Estimates from a network trained on simulations for possibly hypothetical materials:

Formula	Method	Predicted first layer's gap [eV]
ZnSe/InAs0.125P0.875 on InP(001)	ML-HSE06+SOC	1.9
interface of ZnCdSe (56.25% Zn) with InGaAs (18.75% In), coherently strained to (001)-oriented Al0.125Ga0.875P	ML-HSE06+SOC	1.7